Estimated by a model fitted to DFT

| Formula | Theory | Remark | Work of separation [J/m²] |
|---|---|---|---|
| Mo₂GaC(0001) (P6₃/mmc)/LaOBr(001) (P4/nmm) | estimated r2SCAN+rVV10 | this method failed a lab check: work of separation | 0.75 |
| Zr₅Si₃(10-11) (P6₃/mcm)/Be(10-11) (P6₃/mmc) | estimated r2SCAN+rVV10 | - | 2.86 |
| Ta₆S(10-1) (C2/c)/Na(111) (Im-3m) | estimated r2SCAN+rVV10 | - | 1.15 |
| ZnAl₂Se₄(100) (I-4)/CaCN₂(01-12) (R-3m) | estimated r2SCAN+rVV10 | - | 0.23 |
| Mo₃Al₂C(100) (P4₁32)/LiZn(100) (Fd-3m) | estimated r2SCAN+rVV10 | - | 3.1 |
| Pna21 MgGeN2(100) on R-3c GaF3(01-12) | estimated r2SCAN+rVV10 | - | 1.57 |
| NbSi₂(10-11) (P6₂22)/KI(100) (Fm-3m) | estimated r2SCAN+rVV10 | this method failed a lab check: work of separation | 0.35 |
| V₂GaC(0001) (P6₃/mmc)/TaN(10-11) (P-6m2) | estimated r2SCAN+rVV10 | - | 4.55 |
| Bi₂Te₃(0001) (R-3m)/TlErS₂(0001) (R-3m) | estimated r2SCAN+rVV10 | - | 0.21 |
| V₃Sn(100) (Pm-3n)/Na(111) (Im-3m) | estimated r2SCAN+rVV10 | - | 1.2 |
| Mo₂N(101) (I4₁/amd)/CdS(110) (F-43m) | estimated r2SCAN+rVV10 | this method failed a lab check: work of separation | 2.36 |
| Cd(0001) on CoSi2(110) (fluorite structure) | estimated r2SCAN+rVV10 | this method has passed no lab check, and failed one on pairs that react | 1.68 |
| Ir(111) (Fm-3m)/BaTe₃(101) (P-42₁m) | estimated r2SCAN+rVV10 | this method failed a lab check: work of separation | 1.88 |
| MgF₂(101)–In(101) interface | estimated r2SCAN+rVV10 | this method failed a lab check: a work of adhesion's change between two substrates | 0.29 |
| Zr(10-11) (P6₃/mmc)/Ni₃S₂(01-12) (R32) | estimated r2SCAN+rVV10 | - | 4.22 |
| MnIr(110) (P4/mmm)/MgGeO₃(110) (C2/c) | estimated r2SCAN+rVV10 | this method failed a lab check: work of separation | 1.32 |